Surrogate-model predictions

θ-aluminum(III) oxide (C2/m), Lu_{i} migration, +3 charge state by ML-predicted DFT (r2SCAN) -> migration barrier 1.6 eV
CaF2 (Fm-3m), Te migration by the interstitial mechanism, fluorite-type, charge +6 by estimated hybrid DFT (HSE06) -> migration barrier 3.33 eV